Surrogate-model predictions for known or invented materials:

compound; space group; theory; estimated band gap Eg [eV]
C₅H₆AgClN₂O₄; P-1; ML-DFT-HSE06; 4.03
AgZn₆AlSe₂S₆; Pmn2₁; ML-DFT-HSE06; 2.85
Ti₃CrGa₉Co₃O₂₄; C2/c; ML-DFT-HSE06; 2.20
K₃Ca₃Tc₃Se₂Cl₁₁; P-1; ML-DFT-HSE06; 2.08
Ba₂SnGeTe₄; Cm; ML-evGW0; 1.42
NaLiBeF₄; Pnma; ML-DFT-HSE06; 10.07
In₂Th₂O₇; C2/m; ML-DFT-HSE06; 4.01
AgAuIn₃AsS₄; C2; ML-G0W0 with spin-orbit coupling; 1.22
K2Cu2NiGe5O14; P-1; ML-GW (G0W0@r2SCAN); 3.43
CdInSbSe; P1; ML-DFT-HSE06; 0.71
FeGa8(ClF3)(ClF4)7; P1; ML-DFT-HSE06; 2.11
LiScO₂; C222₁; ML-DFT-HSE06; 5.64
Mo3W3Se4S8; I41/a; ML-DFT-HSE06; 1.47
CrCo₆Al₅; Cmmm; ML-DFT-HSE06; 0.00
Y₂Cu₂O₅; Pnma; ML-HSEsol; 3.25
PbAl2O4; Ama2; ML-GW (G0W0@r2SCAN); 6.26
Sr₅Bi₃F; I4/mcm; ML-DFT-HSE06; 0.51
NaLi₂SF; P6₃/mmc; ML-DFT-HSE06; 4.48
La2MoWN6; Pmm2; ML-DFT-HSE06; 1.83
LiBa2SbTe; P63/mmc; ML-DFT-HSE06; 1.49
Cu₁₆AlB₁₅Se₃₂; I-4; ML-DFT-HSE06; 2.57
WReC₂; Imm2; ML-DFT-HSE06; 0.00
HfCo₆Te₁₁; P2₁/m; ML-HSE06 with spin-orbit coupling; 0.00
Cs7Au5O2; Immm; ML-DFT-HSE06; 1.70